Surrogate-model predictions

We ran estimated r²SCAN+rVV10 on a film of Pnma IrGe(011) on P-42_1c Pd4Se(110) and found that its work of separation is 3.1 J/m². When a film of I4/mmm ZrH2(101) on P2_1/m TaS3(10-2) is calculated with estimated r²SCAN+rVV10, the work of separation is 1.18 J/m². We ran estimated r²SCAN+rVV10 on a film of I4/mmm Pa(110) on Fm-3m NaF(100) (remark: this method failed a lab check: work of separation) and found that its work of separation is 0.85 J/m². When R-3m KLaS2(10-14) on Fm-3m BaF2(110) is calculated with estimated r²SCAN+rVV10, the work of separation is 0.74 J/m². When P42/mnm MgTa2O6(100) on Fm-3m SrTe(100) is calculated with estimated r²SCAN+rVV10, the work of separation is 0.83 J/m². When P63/mmc Zr(10-11) on Immm Rb2PtS2(011) is calculated with estimated r²SCAN+rVV10 (remark: this method failed a lab check: work of separation), the work of separation is 1.25 J/m². We ran estimated r²SCAN+rVV10 on P4/mmm FePd(001) on I41/a SrMoO4(001) (remark: this method failed a lab check: work of separation) and found that its work of separation is 1.45 J/m². We ran estimated r²SCAN+rVV10 on a film of P6_3/mmc Mg(10-10) on Pm-3n W(110) and found that its work of separation is 2.86 J/m². When a film of I4/mmm Gd2BiO2(101) on Pnma NiSi(111) is calculated with estimated r²SCAN+rVV10, the work of separation is 1.68 J/m². We ran estimated r²SCAN+rVV10 on a film of P4/nmm LaOCl(001) on P6_3/mmc MnTe(0001) and found that its work of separation is 0.22 J/m². When a film of Pnma PdGe(011) on Im-3m Na(100) is calculated with estimated r²SCAN+rVV10, the work of separation is 1.53 J/m². When Cmcm Sr3Sn2O7(100) on Fm-3m MgS(100) is calculated with estimated r²SCAN+rVV10, the work of separation is 0.64 J/m². When a film of P6_3/mmc Lu(10-10) on Fm-3m YH2(110) is calculated with estimated r²SCAN+rVV10, the work of separation is 2.55 J/m². When a film of I4/mmm In(001) on Cmcm FeAl6(111) is calculated with estimated r²SCAN+rVV10, the work of separation is 1.36 J/m². When P4/mmm FePt(101) on I4/mmm In(001) is calculated with estimated r²SCAN+rVV10, the work of separation is 2.39 J/m². We ran estimated r²SCAN+rVV10 on a film of P-3m1 PtS2(0001) on F-43m BAs(111)B and found that its work of separation is 0.91 J/m².